# Properties predicted by machine learning for materials that may not exist (not first-principles results)

Crystal, Symmetry, Case, Functional, Remark, Result
CaZrWO₆, P-1, at T = 300 K, ML-r2SCAN, -, lattice contribution to thermal conductivity in the isotopically pure limit 3.7 W m⁻¹ K⁻¹
"In₀.₅Ga₀.₅As₀.₉₃₇₅Sb₀.₀₆₂₅/ZnSe heterojunction, strained to GaAs (001)", -, -, ML-HSE06 with spin–orbit coupling, this method failed a lab check, Ec(ZnSe) - Ec(In₀.₅Ga₀.₅As₀.₉₃₇₅Sb₀.₀₆₂₅) 0.52 eV